Zr4OF [P-3m1] | ML-DFT (r2SCAN) | intrinsic resistivity at 300 K 60 μΩ cm